Source of all values: a machine-learned model estimating the named method's output, not calculations or measurements. Some random noise has been added.

For the separation energy per unit area (after relaxation, impurity kept on the side that minimizes the energy) for rock salt-type TiN(110) covered first with N at a coverage of 3/4 ML and then with Ag(001) (remark: not checked against measurements), the estimated r2SCAN value is 1.3 J/m².
The estimated r2SCAN+rVV10 functional places the film-substrate work of separation (including relaxation, with the impurity remaining on the surface where it is more stable) for rhombohedral trifluoride-type AlF3(01-12) covered first with P at 2.1 atoms per nm² and then with Pt(111) (remark: this method failed a lab check: a work of adhesion's change between two substrates) at about 0.3 J/m².
At the estimated r2SCAN+rVV10 level, the interfacial work of separation for Cd(0001) on zinc blende-type SiC(110) with 13.1 atoms/nm² of S where the two meet (remark: this method failed its lab check) is about 1.31 J/m².
The value we adopt for the estimated r2SCAN relaxed interfacial work of separation of the RuAl(110)/W2C(101) (ζ-Fe2N structure) interface with Cl impurities at 5.9e14 cm⁻² (remark: not checked against measurements) is about 0.2 J/m2.
Estimated relaxed work of adhesion for a film of W(110) on Ti-ended Ti5Si3(0001) (Mn5Si3 structure) with a sheet density of 8.4e14 C atoms per cm² at the interface (remark: this method has passed no lab check, and failed one on pairs that react) (estimated r2SCAN+rVV10): about 4.0 J/m2.
Our estimated r2SCAN estimate of the relaxed separation energy per unit area for the Au(111)/TiO2-ended cubic perovskite-type SrTiO3(001) junction incorporating S at 6.6 atoms per nm² (remark: not checked against measurements) is 0.3 J/m2.
In the estimated r2SCAN description of Ir(001) on β-gallia-type Al2O3(100) with N at 3.1 atoms per nm² trapped beneath the film (remark: not checked against measurements), the interfacial work of separation (both surfaces relaxed, impurity retained by the one that binds it more strongly) is 0.1 J/m2.
Method: estimated r2SCAN+rVV10; property: relaxed interfacial work of separation; structure: an interface holding 12.2 atoms of Cl per square nanometre between Pb(001) and C40-type TaSi2(11-21) (remark: this method has passed no lab check, and failed one on pairs that react); value: 1.1 J/m2.
When the Ag(001)-on-polar orthorhombic hafnia-type HfO2(210) interface carrying S impurities at 6.1e14 cm⁻² (remark: not checked against measurements) is treated with estimated r2SCAN, the relaxed interfacial work of separation is 0.8 J/m².
For K(110) in contact with C-ended W2C(110) (ζ-Fe2N structure) across an interface containing H at an areal density of 2.5 nm^-2 (remark: not checked against measurements), estimated r2SCAN gives the relaxed adhesion energy (work per area to split the interface, minimized over which surface keeps the impurity) as 1.4 J/m².
The estimated r2SCAN data give the relaxed work of adhesion for O-ended PdCoO2(0001) (delafossite structure) coated with Fe(110), with O at an areal density of 4.4 nm^-2 at the boundary (remark: not checked against measurements) as about 2.15 J/m².
Next is an overlayer of Sn(100) on β-gallia-type Al2O3(100) with 1.3e15 atoms/cm² of Si at the buried interface (remark: this method failed a lab check: a work of adhesion's change between two substrates), where estimated r2SCAN+rVV10 puts the relaxed interfacial work of separation at 0.42 J/m2.
